formula  symmetry  theory  result
tetragonal Ir₃PtSb₄Y₂  P-4m2  ML-r2SCAN  plasma energy 3.79 eV
orthorhombic Cr₄Pd₂Ti₂W₂Y  Pnma  ML-r2SCAN  plasma energy 2.04 eV
hexagonal InLaMg  P-62m  ML-r2SCAN  plasma energy 1.05 eV
orthorhombic Cr₄MnNb₃Ti₃V  Pmmm  ML-r2SCAN  plasma energy 4.18 eV
hexagonal In₃IrSi₂  P6₃/mmc  ML-r2SCAN  r2SCAN plasma frequency 4.98 eV
EuTiZn2Si4  I4/mmm  ML-r2SCAN  plasma energy 2.69 eV
tetragonal GaIn₂Pt₆Sc₃Sr₃  I-4m2  ML-r2SCAN  plasma energy 2.94 eV
monoclinic Ir₂Pt₂Rh  C2/m  ML-r2SCAN  plasma energy 6.98 eV
CaPd2Cu  I4/mmm  ML-r2SCAN  plasma energy 4.93 eV
orthorhombic Al₂GePt₅  Pbam  ML-r2SCAN  plasma energy 3.43 eV
tetragonal Au₅Sc₄Ta  P4/mmm  ML-r2SCAN  plasma energy 5.08 eV
tetragonal AuCo₂P₂  I4/mmm  ML-r2SCAN  plasma energy 4.54 eV
tetragonal Co₃GaIn₂  P4/mmm  ML-r2SCAN  plasma energy 3.22 eV
triclinic Al₃MnSe₅V₁₄  P-1  ML-r2SCAN  plasma energy 1.32 eV
orthorhombic Cu₁₁Hf₉Pt₅Rh₂  Ima2  ML-r2SCAN  plasma energy 2.69 eV
Y2MgAlIn17Cu  Pmmn  ML-r2SCAN  plasma energy 4.87 eV
rhombohedral CoCu₂Ga₄Sc  R-3m  ML-r2SCAN  plasma energy 3.97 eV
tetragonal CuSe₃Th₄  I4/mmm  ML-r²SCAN+rVV10  plasma energy 3.34 eV
tetragonal AlFe₈  I4/mmm  ML-r2SCAN  plasma energy 5.23 eV
cubic AsFe  Fm-3m  ML-r²SCAN+rVV10, from the Fermi surface  mean plasma frequency 3.68 eV
trigonal Ge₁₂Mg₈Pd₇Rh₇  P-31m  ML-r2SCAN  plasma energy 3.45 eV
orthorhombic Nb₂Te₅  Cmcm  ML-r²SCAN+rVV10  plasma energy 1.81 eV
ZrZn3Bi3Sb4Te  P4/nmm  ML-r2SCAN  plasma energy 3.79 eV
Mn7IrO16  Cmmm  ML-r²SCAN+U  plasma energy 1.02 eV